Neural-network predictions for real and hypothetical materials:

When the Pd(111)–ZrO2-ended BaZrO$_3$(001) interface is calculated with ML-r²SCAN+rVV10 with HSE06 band edges, the φ$_{Bn}$ is 2.4 eV. We ran ML-r²SCAN+rVV10 with HSE06 band edges on La(111) on Nb2O5(111) (B-type pentoxide structure) and found that its φ$_{Bn}$ is 0.3 eV. We ran ML-r²SCAN+rVV10 with HSE06 band edges on the Cu(111)–Ta$_3$N$_5$(011) interface and found that its φ$_{Bn}$ is 0.1 eV. We ran ML-r²SCAN+rVV10 with HSE06 band edges on the Pd(111)–LiGaO$_2$(010) interface and found that its φ$_{Bn}$ is 2.2 eV. We ran ML-r²SCAN+rVV10 with HSE06 band edges on the Cu(111)–tetragonal zirconia-type ZrO$_2$(001) interface and found that its φ$_{Bn}$ is 1.2 eV. When the Mo(110)–zinc blende-type BN(110) interface is calculated with ML-r²SCAN+rVV10 with HSE06 band edges, the φ$_{Bn}$ is 3.2 eV. When Cu(111) on KBr(110) (rock salt structure) is calculated with ML-r²SCAN+rVV10 with HSE06 band edges, the φ$_{Bn}$ is 2.3 eV. We ran ML-r²SCAN+rVV10 with HSE06 band edges on the Al(111)–LiYF$_4$(101) interface and found that its φ$_{Bn}$ is 3.2 eV. We ran ML-r²SCAN+rVV10 with HSE06 band edges on Nb(110) on ThO2(110) (fluorite structure) and found that its φ$_{Bn}$ is 1.9 eV. When the Cu(111)–rutile-type TiO$_2$(101) interface is calculated with ML-r²SCAN+rVV10 with HSE06 band edges, the φ$_{Bn}$ is 0.4 eV. We ran ML-r²SCAN+rVV10 with HSE06 band edges on Au(001) on Ta3N5(011) (pseudobrookite structure) and found that its φ$_{Bn}$ is 0.3 eV. When the Pt$_3$Sn(111)–tetragonal zirconia-type HfO$_2$(101) interface is calculated with ML-r²SCAN+rVV10 with HSE06 band edges, the φ$_{Bn}$ is 2.9 eV. When the Cu$_3$Au(111)–YF$_3$(111) interface is calculated with ML-r²SCAN+rVV10 with HSE06 band edges, the φ$_{Bn}$ is 4.4 eV. We ran ML-r²SCAN+rVV10 with HSE06 band edges on the Pb(111)–WO$_3$(−101) interface and found that its φ$_{Bn}$ is 0.1 eV. We ran ML-r²SCAN+rVV10 with HSE06 band edges on the W(110)–SnO$_2$(101) interface and found that its φ$_{Bn}$ is -0.3 eV. We ran ML-r²SCAN+rVV10 with HSE06 band edges on the W(110)–CaMoO$_4$(001) interface and found that its φ$_{Bn}$ is 0.7 eV. We ran ML-r²SCAN+rVV10 with HSE06 band edges on the Sn(100)–AlPO$_4$(10−12) interface and found that its φ$_{Bn}$ is 2.7 eV. When the Fe(110)–CaZrO$_3$(001) interface is calculated with ML-r²SCAN+rVV10 with HSE06 band edges, the φ$_{Bn}$ is 1.4 eV. We ran ML-r²SCAN+rVV10 with HSE06 band edges on the Ru(0001)–BeAl$_2$O$_4$(101) interface and found that its φ$_{Bn}$ is 4.7 eV. We ran ML-r²SCAN+rVV10 with HSE06 band edges on Ce(001) on ThO2(111) (fluorite structure) and found that its φ$_{Bn}$ is 1.4 eV. When the Os(0001)–CdF$_2$(110) interface is calculated with ML-r²SCAN+rVV10 with HSE06 band edges, the φ$_{Bn}$ is 0.8 eV. When the Ru(0001)–SnO$_2$(110) interface is calculated with ML-r²SCAN+rVV10 with HSE06 band edges, the φ$_{Bn}$ is 0.0 eV. We ran ML-r²SCAN+rVV10 with HSE06 band edges on the Au(001)–Mg-ended KMgF$_3$(001) interface and found that its φ$_{Bn}$ is 5.3 eV. We ran ML-r²SCAN+rVV10 with HSE06 band edges on TiN(001) on ZrO2(100) (polar orthorhombic hafnia structure) and found that its φ$_{Bn}$ is 1.2 eV. We ran ML-r²SCAN+rVV10 with HSE06 band edges on the Cd(0001)–LaPO$_4$(001) interface and found that its φ$_{Bn}$ is 2.8 eV. When the V(110)–corundum-type In$_2$O$_3$(0001) interface is calculated with ML-r²SCAN+rVV10 with HSE06 band edges, the φ$_{Bn}$ is -0.7 eV. When the Ag(111)–LiGaO$_2$(100) interface is calculated with ML-r²SCAN+rVV10 with HSE06 band edges, the φ$_{Bn}$ is 2.1 eV. When the Fe(110)–Hf-ended SrHfO$_3$(010) interface is calculated with ML-r²SCAN+rVV10 with HSE06 band edges, the φ$_{Bn}$ is 2.3 eV. When the Co(0001)–LaOBr(001) interface is calculated with ML-r²SCAN+rVV10 with HSE06 band edges, the φ$_{Bn}$ is 1.4 eV. We ran ML-r²SCAN+rVV10 with HSE06 band edges on V(110) on LaAlO3(10−10) (rhombohedral perovskite structure) and found that its φ$_{Bn}$ is 1.4 eV. We ran ML-r²SCAN+rVV10 with HSE06 band edges on the Rh(111)–LaPO$_4$(001) interface and found that its φ$_{Bn}$ is 3.7 eV. When Ag(001) on Ta3N5(110) (pseudobrookite structure) is calculated with ML-r²SCAN+rVV10 with HSE06 band edges, the φ$_{Bn}$ is 0.3 eV.